monoclinic ordered PbBr0.5Cl1.5 (space group C2/m), Mg substituting for Pb; an ML model of the study of a defect (r2SCAN+rVV10, against HSE06's band edges) (remark: further charges may be stable); E_form (mid-gap Fermi level, growth conditions favoring the defect) 0.59 eV
single-layer SnS contacted by Fe(110); ML-r2SCAN+rVV10 with HSE06 band edges (remark: this method failed a lab check); electron injection barrier 0.95 eV